compound  space group  functional  B_0 [GPa]
NiAgF4  Amm2, #38  ML-r2SCAN+U  91